According to ML-r²SCAN+rVV10, Ti<sub>6</sub>V<sub>2</sub>Zn<sub>15</sub>Ir<sub>5</sub>Ru<sub>4</sub> (space group Amm2, orthorhombic) has a shear modulus G of 75 GPa.
At the ML-DFT (r2SCAN) level, Sn3O (space group P-31m) shows a shear modulus G of 19.4 GPa.
According to ML-DFT (r2SCAN), ordered Sr<sub>0.75</sub>Ca<sub>0.25</sub>O<sub>2</sub> (space group P4/mmm, tetragonal) has a shear modulus G of 45.6 GPa.
At the ML-DFT (PBEsol) level, Hf<sub>4</sub>ZrN<sub>4</sub> (space group I4/m, tetragonal) shows a shear modulus G of 134 GPa.
According to ML-DFT (r2SCAN), Cr3Ag9Ir2Pd6 (space group P-31m) has a shear modulus G of 46.8 GPa.
At the ML-r²SCAN+U+rVV10 level, Fe<sub>3</sub>Co<sub>5</sub>As<sub>3</sub>P<sub>3</sub>O<sub>24</sub> (space group Amm2, orthorhombic) shows a shear modulus G of 56 GPa.
At the ML-DFT (r2SCAN) level, TaGa2Ni2Mo (space group P21/m) shows a shear modulus G of 89 GPa.
According to ML-DFT (r2SCAN), Hf2PtCu3 (space group P4mm) has a shear modulus G of 60 GPa.
At the ML-DFT (r2SCAN) level, NaBF<sub>4</sub> (space group P4/nmm, tetragonal) shows a shear modulus G of 14.2 GPa.
At the ML-r²SCAN+rVV10 level, K<sub>2</sub>MgTe<sub>2</sub> (space group Cmc2<sub>1</sub>, orthorhombic) shows a shear modulus G of 9.9 GPa.
According to ML-DFT (r2SCAN), CsHfAsSe (space group P2<sub>1</sub>/m, monoclinic) has a shear modulus G of 26.4 GPa.
At the ML-DFT (r2SCAN) level, Sr3CaCd3Sn9 (space group I-4m2) shows a shear modulus G of 16.4 GPa.